{"compound": "amorphous Si60Lu26Ni14 oxide", "method": "ML-r2SCAN+rVV10", "remark": "a learned potential made the glass", "formation energy [eV/atom]": -3.1}
{"compound": "Al₃₇Co₂₂Hf₄₁ glass", "method": "ML-r2SCAN", "remark": "a learned potential made the glass", "formation energy [eV/atom]": -0.3}
{"compound": "Ga₅₃Sb₂₄Sn₂₃ glass", "method": "ML-r2SCAN+rVV10", "remark": "a learned potential made the glass", "formation energy [eV/atom]": 0.1}
{"compound": "amorphous Ge46Se42Te12", "method": "ML-r2SCAN+rVV10", "remark": "a learned potential made the glass", "formation energy [eV/atom]": -0.1}
{"compound": "Zn₀.₆₉Al₀.₃₁O₁.₁₅₅ glass", "method": "ML-r2SCAN+rVV10", "remark": "a learned potential made the glass", "formation energy [eV/atom]": -2.1}
{"compound": "Zr₀.₈₅Y₀.₁₅OxNy glass (N/(N+O) = 0.5)", "method": "ML-r2SCAN+rVV10", "remark": "a learned potential made the glass", "formation energy [eV/atom]": -2.6}
{"compound": "Nb₀.₅₄Al₀.₂₄Si₀.₂₂O₂.₁₅ glass", "method": "ML-r2SCAN+rVV10", "remark": "a learned potential made the glass", "formation energy [eV/atom]": -2.9}
{"compound": "Ge₀.₇Zr₀.₁₉Te₀.₀₇Bi₀.₀₄O₁.₉₈ glass", "method": "ML-r2SCAN+rVV10", "remark": "a learned potential made the glass", "formation energy [eV/atom]": -2.0}
{"compound": "amorphous Si75H25 at 2.302 g/cm³", "method": "ML-r2SCAN+rVV10", "remark": "a learned potential made the glass", "formation energy [eV/atom]": 0.2}
{"compound": "Sb₃₅Se₄₃Ti₂₂ glass", "method": "ML-r2SCAN+rVV10", "remark": "a learned potential made the glass", "formation energy [eV/atom]": -0.5}
{"compound": "Ba₁₁S₆₇Sb₂₂ glass", "method": "ML-r2SCAN+rVV10", "remark": "a learned potential made the glass", "formation energy [eV/atom]": -0.4}
{"compound": "amorphous Zr58Zn22Hf12Si8 oxide", "method": "ML-r2SCAN+rVV10", "remark": "a learned potential made the glass", "formation energy [eV/atom]": -3.3}
{"compound": "C₆H₈O₃Sr₈₃ glass (2.249 g/cm3)", "method": "ML-r2SCAN+rVV10", "remark": "a learned potential made the glass", "formation energy [eV/atom]": -0.1}
{"compound": "Al₂₇H₁₆N₂₅Si₃₂ glass (2.310 g/cm3)", "method": "ML-r2SCAN+rVV10", "remark": "a learned potential made the glass", "formation energy [eV/atom]": -0.8}
{"compound": "Ta₀.₈Hf₀.₁₂Ti₀.₀₈O₂.₄ glass", "method": "ML-r2SCAN+rVV10", "remark": "a learned potential made the glass", "formation energy [eV/atom]": -3.1}
{"compound": "amorphous 68.4TiO2·17.1TeO2·7Nb2O5·7.5ZrO2", "method": "ML-r2SCAN+rVV10", "remark": "a learned potential made the glass", "formation energy [eV/atom]": -2.9}
{"compound": "B₂₀Fe₇₃Si₇ glass", "method": "ML-r2SCAN", "remark": "a learned potential made the glass", "formation energy [eV/atom]": 0.0}
{"compound": "Si₀.₅₉Al₀.₄₁OxNy glass (N/(N+O) = 0.34)", "method": "ML-r2SCAN+rVV10", "remark": "a learned potential made the glass", "formation energy [eV/atom]": -2.3}
{"compound": "Ga₄₀Se₅₅Si₅ glass", "method": "ML-r2SCAN+rVV10", "remark": "a learned potential made the glass", "formation energy [eV/atom]": -0.6}
{"compound": "Al₁₈Co₂₃Mo₁₄W₄₅ glass", "method": "ML-r2SCAN", "remark": "a learned potential made the glass", "formation energy [eV/atom]": 0.2}
{"compound": "amorphous Ag35Se65", "method": "ML-r2SCAN+rVV10", "remark": "a learned potential made the glass", "formation energy [eV/atom]": 0.0}
{"compound": "Ga₀.₅₉Pb₀.₁₅Bi₀.₁₄Hf₀.₁₂O₁.₄₈₅ glass", "method": "ML-r2SCAN+rVV10", "remark": "a learned potential made the glass", "formation energy [eV/atom]": -2.1}
{"compound": "amorphous Si58B26La16 oxide", "method": "ML-r2SCAN+rVV10", "remark": "a learned potential made the glass", "formation energy [eV/atom]": -3.0}
{"compound": "Al₀.₅₇Si₀.₂₄Sc₀.₁₉O₁.₆₂ glass", "method": "ML-r2SCAN+rVV10", "remark": "a learned potential made the glass", "formation energy [eV/atom]": -3.3}
{"compound": "La₀.₆₄Ca₀.₂₈Lu₀.₀₈O₁.₃₆ glass", "method": "ML-r2SCAN+rVV10", "remark": "a learned potential made the glass", "formation energy [eV/atom]": -3.5}
{"compound": "In₄₉P₁₂Sb₃₉ glass", "method": "ML-r2SCAN+rVV10", "remark": "a learned potential made the glass", "formation energy [eV/atom]": -0.1}
{"compound": "S₇₆Si₁₁Te₁₃ glass", "method": "ML-r2SCAN+rVV10", "remark": "a learned potential made the glass", "formation energy [eV/atom]": -0.1}
{"compound": "Nb₀.₆₁Ta₀.₃₉O₂.₅ glass", "method": "ML-r2SCAN+rVV10", "remark": "a learned potential made the glass", "formation energy [eV/atom]": -2.9}
{"compound": "amorphous Ga58As20In16Zn6 oxide", "method": "ML-r2SCAN+rVV10", "remark": "a learned potential made the glass", "formation energy [eV/atom]": -1.9}
{"compound": "amorphous W52B29Zr9Ta10", "method": "ML-r2SCAN", "remark": "a learned potential made the glass", "formation energy [eV/atom]": 0.0}
{"compound": "Sn₀.₆₄Al₀.₂₈In₀.₀₈O₁.₈₂ glass", "method": "ML-r2SCAN+rVV10", "remark": "a learned potential made the glass", "formation energy [eV/atom]": -2.1}
{"compound": "Bi₆₂Si₃₈ glass", "method": "ML-r2SCAN", "remark": "a learned potential made the glass", "formation energy [eV/atom]": 0.2}